Output of a DFT surrogate for possibly hypothetical materials (not calculations)

With ML-r2SCAN+rVV10, we obtain for a LiTa3O8(110)/Nb(110) junction (remark: this method failed a lab check) an interface separation energy of 2.3 J/m².
With ML-r2SCAN+rVV10, we obtain for a Na(100)/AlGa3N4(010) [wurtzite (11-20)] junction (remark: this method failed a lab check) an interface separation energy of 0.9 J/m².
Calculations on Fm-3m MgSe(100) on P4/nmm ThOS(001) with ML-r2SCAN+rVV10 (remark: this method failed a lab check) yield an interface separation energy of 0.7 J/m².
Calculations on a TiB2(10-12)/NbB(010) junction with ML-r2SCAN+rVV10 (remark: this method failed a lab check) yield an interface separation energy of 5.9 J/m².